Estimated by a model fitted to DFT

YbHg(100) deposited on Ag(111) was studied in surrogate r2SCAN+rVV10, where its work of separation equals 2.22 J/m². CuS(0001) deposited on ε-GaSe(0001) was studied in surrogate r2SCAN+rVV10 (remark: this method failed a lab check: work of separation), where its work of separation equals 0.68 J/m². Within surrogate r2SCAN+rVV10, TaB2(10-12) deposited on RbHoSe2(10-14) (remark: this method failed a lab check: work of separation) is found to have a work of separation of 1.27 J/m². P63/mmc La(0001) on Pm-3m Ni3Si(110) was studied in surrogate r2SCAN+rVV10, where its work of separation equals 3.69 J/m². the Al(001)/fluorite-type CoSi2(111) interface was studied in surrogate r2SCAN+rVV10 (remark: this method has passed no lab check, and failed one on pairs that react), where its work of separation equals 2.39 J/m². Within surrogate r2SCAN+rVV10, the Ce(001)/FeSi-type CoSi(110) interface (remark: this method has passed no lab check, and failed one on pairs that react) is found to have a work of separation of 3.25 J/m². SrCaGe(001) deposited on YTaO4(001) was studied in surrogate r2SCAN+rVV10, where its work of separation equals 0.96 J/m². Sr2ZnN2(001) deposited on CuBr(110) was studied in surrogate r2SCAN+rVV10, where its work of separation equals 0.88 J/m².